Estimates, from a fitted model

# ML-estimated high-frequency dielectric constant; ML-estimated room-temperature thermal conductivity [W/(m K)]; ML-estimated band-gap energy [eV]
Fe2W3O8 = 5.7, 5.3, 1.10
InFeSe3 = 9.2, 1.9, 0.92
KRb2WIBr6 = 3.40, 0.52, 1.46
ZnGaHO3 = 3.21, 4.8, 3.96
Lu0.1Bi0.9I3 = 6.9, 0.39, 1.82
Lu2C2O7 (P4_12_12) = 3.09, 3.3, 6.53
BaTi(GeO3)3 = 3.36, 2.0, 3.93
KZnBrCl2 = 2.78, 0.70, 5.31
Nb2ZnPb3O9 = 5.9, 1.2, 3.24
Si2SFe2O10 = 3.21, 4.9, 2.91
YAgSe2 = 7.2, 1.0, 1.86
Mg2NiCuO4 = 4.53, 7.8, 1.96
indium trichloride (InCl3) = 3.16, 1.7, 5.10
Ta2Sn2SeS6 = 12.6, 1.2, 0.91
Sc2HgP2Se9 = 7.4, 1.1, 1.60
Al0.15TbGa0.85O3 = 3.76, 3.8, 5.15